1. Ca2TaPd9 (P4/mmm): ML-DFT-r2SCAN plasma frequency 3.50 eV
2. Zn2HgSe2S (Cmc2_1), (110) face: ML-r2SCAN+rVV10 surface energy σ 0.42 J m⁻²
3. La3SO4 (Fm-3m): ML-PBEsol+SOC electron-phonon resistivity at 300 K 89 micro-ohm cm
4. CoAl(110)/ReB2(10−10): ML-r2SCAN+rVV10 (remark: this method failed a lab check) separation work 4.47 J m⁻²